# Neural-network predictions for real and hypothetical materials (not simulated directly)

Within ML-DFT-r2SCAN, crystalline OsPt deposited on amorphous Al$_2$O$_3$, interfacial oxygen 7 nm⁻² (remark: a learned potential made the glass; this method failed a lab check) is found to have an effective work function (EWF) of 6.49 eV.
Within ML-DFT-r2SCAN, BeHf deposited on amorphous HfO$_2$ (remark: a learned potential made the glass; this method failed a lab check) is found to have an effective work function (EWF) of 3.51 eV.